Estimates, from a fitted model

Each compound, then its ML-estimated lattice constant a [ångströms]
Ti0.96Si0.04N (Fm-3m, #225) is 4.496
I4/m Nb5Sc4 is 8.32
YSi2W2 (I4/mmm, #139) is 4.265
Fd-3m Ta0.47Zr0.53Co2 is 7.07
PdLi2CsF5 (P4/mbm, #127) is 7.71
Nd3ON (Pm-3m, #221) is 4.516
MoTaKO6 (Fd-3m, #227) is 10.37